- amorphous lanthanum aluminum silicon oxide (La₀.₄₄Al₀.₃₈Si₀.₁₈O₁.₅₉): ML-r²SCAN (remark: a learned potential made the glass) E_form -3.39 eV atom⁻¹
- orthorhombic O₂₄VW₃ [Cmcm]: ML-r²SCAN formation energy -1.12 eV atom⁻¹